Rough figures, taken from calculations and perturbed at random

Formula  Symmetry  System  Method  Remark  Binding energy (positive if they attract) (Sn_Hf(0) + F_i(0) → Sn_Hf–F_i(0)) [eV]
monoclinic HfO₂  P2₁/c, #14  Fᵢ-Sn_Hf associate  approximate HSE06  Sn_Hf–F_i can rearrange into a lower defect; the host may rearrange around F_i(0); F_i can rearrange into a lower defect  0.36